Approximate values from a learned model (not first-principles results).

Compound; Functional; Valence offset (film less substrate) [eV]
AlInAs₂(100) [zincblende (110)] deposited on SnO₂(100); ML-r2SCAN+rVV10 with HSE06 band edges; 3.10